Estimates for ideal, clean interfaces

When hexagonal Ti(0001) on orthorhombic W2C(101) is calculated with ML-predicted r2SCAN+rVV10, the ideal work of separation is 5.55 J m-2.
When P63/mmc TlInS2(0001) on R-3m MgAl2Se4(0001) is calculated with ML-predicted r2SCAN+rVV10, the ideal work of separation is 0.17 J m-2.
We ran ML-predicted r2SCAN+rVV10 on Hf(0001) deposited on Sn-ended Zr2SnC(0001) (remark: this method has passed no lab check, and failed one on pairs that react) and found that its ideal work of separation is 3.54 J m-2.
We ran ML-predicted r2SCAN+rVV10 on B27-TiB(001) on trigonal Ti3O(0001) and found that its ideal work of separation is 4.81 J m-2.
When orthorhombic HfTe5(010) on MAX-phase Ti2AlN(0001) is calculated with ML-predicted r2SCAN+rVV10, the ideal work of separation is 2.2 J m-2.
When hexagonal Nb2GaC(0001) on cubic HoTl(111) is calculated with ML-predicted r2SCAN+rVV10, the ideal work of separation is 3.22 J m-2.
We ran ML-predicted r2SCAN+rVV10 on Mg(0001) deposited on TaN-ended tungsten carbide-type TaN(10−11) (remark: this method has passed no lab check, and failed one on pairs that react) and found that its ideal work of separation is 2.47 J m-2.
We ran ML-predicted r2SCAN+rVV10 on C2/m Nb2Se(100) on P-3m1 SiTe2(0001) and found that its ideal work of separation is 1.24 J m-2.
We ran ML-predicted r2SCAN+rVV10 on orthorhombic SrNbO3(101) on hexagonal Be(0001) and found that its ideal work of separation is 1.87 J m-2.
When cubic LaSn3(100) on cubic ThN(110) is calculated with ML-predicted r2SCAN+rVV10, the ideal work of separation is 1.85 J m-2.
We ran ML-predicted r2SCAN+rVV10 on R-3c Ti2O3(0001) on Im-3m Fe(111) and found that its ideal work of separation is 2 J m-2.
We ran ML-predicted r2SCAN+rVV10 on fcc Cu(110) on cubic TiCoSb(110) (remark: this method failed a lab check: work of separation) and found that its ideal work of separation is 2.61 J m-2.
When Pm-3m NbIr3(110) on Pnnm FeAs2(010) is calculated with ML-predicted r2SCAN+rVV10 (remark: this method failed a lab check: work of separation), the ideal work of separation is 3.17 J m-2.
When cubic La2O3(110) on β-PbF2(110) is calculated with ML-predicted r2SCAN+rVV10, the ideal work of separation is 1.44 J m-2.
When I4/mmm TiH2(112) on P63/mmc Er(0001) is calculated with ML-predicted r2SCAN+rVV10, the ideal work of separation is 2.56 J m-2.
We ran ML-predicted r2SCAN+rVV10 on orthorhombic RuAs2(101) on cubic NaCl(100) and found that its ideal work of separation is 0.34 J m-2.
When cubic YPt3(100) on tetragonal Pb2ZrTiO6(110) [perovskite (100)] is calculated with ML-predicted r2SCAN+rVV10 (remark: this method failed a lab check: work of separation), the ideal work of separation is 2.64 J m-2.
When cubic YIr2(100) on fcc Cu(110) is calculated with ML-predicted r2SCAN+rVV10, the ideal work of separation is 3.42 J m-2.
We ran ML-predicted r2SCAN+rVV10 on Rh(001) deposited on Ti-ended Ti3SiC2(0001) (remark: this method has passed no lab check, and failed one on pairs that react) and found that its ideal work of separation is 6.35 J m-2.
When monoclinic ScNbO4(110) on monoclinic HfZrO4(001) [ferroelectric hafnia (100)] is calculated with ML-predicted r2SCAN+rVV10, the ideal work of separation is 1.52 J m-2.
We ran ML-predicted r2SCAN+rVV10 on Fm-3m NaH(100) on C2/c BiO2(100) and found that its ideal work of separation is 0.78 J m-2.
We ran ML-predicted r2SCAN+rVV10 on Pm-3m TbHg(110) on P63/mmc Ti3AlC2(0001) and found that its ideal work of separation is 3.1 J m-2.
When Aem2 Ta3S2(010) on P63/mmc Zr2InN(0001) is calculated with ML-predicted r2SCAN+rVV10, the ideal work of separation is 2.32 J m-2.
When orthorhombic SiSe2(110) on tetragonal InGaP2(001) [zincblende (100)] is calculated with ML-predicted r2SCAN+rVV10, the ideal work of separation is 0.28 J m-2.
We ran ML-predicted r2SCAN+rVV10 on rhombohedral KErS2(10-14) on tetragonal BaHfN2(001) and found that its ideal work of separation is 1 J m-2.
When tetragonal CuGaS2(101) on double perovskite Ca3WO6(001) is calculated with ML-predicted r2SCAN+rVV10, the ideal work of separation is 1.17 J m-2.
When Ga(010) deposited on YAlO3(100) is calculated with ML-predicted r2SCAN+rVV10 (remark: this method failed a lab check: a work of adhesion's change between two substrates), the ideal work of separation is 0.93 J m-2.
We ran ML-predicted r2SCAN+rVV10 on tetragonal Mo3B2(110) on trigonal Ti2O(01-11) and found that its ideal work of separation is 4.55 J m-2.
We ran ML-predicted r2SCAN+rVV10 on orthorhombic Fe3Al2Si4(001) on trigonal ZrTe2(0001) and found that its ideal work of separation is 1.16 J m-2.
When cubic CeO2(111) on rhombohedral ZnPdF6(0001) is calculated with ML-predicted r2SCAN+rVV10, the ideal work of separation is 0.86 J m-2.
When rhombohedral Sr2NI(10-14) on cubic TiPtGe(110) is calculated with ML-predicted r2SCAN+rVV10, the ideal work of separation is 1.64 J m-2.
We ran ML-predicted r2SCAN+rVV10 on face-centered cubic Ag(110) on cubic Li2Se(110) (remark: this method failed a lab check: work of separation) and found that its ideal work of separation is 0.91 J m-2.